Estimated by a model fitted to DFT

Within ML-predicted r²SCAN+rVV10, the CoAl(110)/rhombohedral trifluoride-structured AlF3(10−10) interface (remark: this method failed a lab check: a work of adhesion's change between two substrates) is found to have a work of separation W_sep of 0.26 J m-2. a film of tetragonal FePd(001) on monoclinic Ir4Si5(001) was studied in ML-predicted r²SCAN+rVV10, where its work of separation W_sep equals 3.98 J m-2. Within ML-predicted r²SCAN+rVV10, P-6m2 ZrTe(11-20) on Pm-3m PrMg(100) is found to have a work of separation W_sep of 1.69 J m-2. a film of tetragonal TiAl3(101) on monoclinic LaVO4(001) was studied in ML-predicted r²SCAN+rVV10 (remark: this method failed a lab check: work of separation), where its work of separation W_sep equals 1.54 J m-2. Within ML-predicted r²SCAN+rVV10, a film of hexagonal Dy(0001) on rhombohedral MoS2(0001) (remark: this method failed a lab check: work of separation) is found to have a work of separation W_sep of 1.77 J m-2. a film of tetragonal Hf3Te2(001) on hcp Tl(10-10) was studied in ML-predicted r²SCAN+rVV10, where its work of separation W_sep equals 0.51 J m-2. a film of cubic RuAl(111) on D0a TaNi3(010) was studied in ML-predicted r²SCAN+rVV10, where its work of separation W_sep equals 5.68 J m-2. Within ML-predicted r²SCAN+rVV10, Pm-3m RuAl(110) on P42/mnm MgF2(110) (remark: this method failed a lab check: work of separation) is found to have a work of separation W_sep of 0.66 J m-2.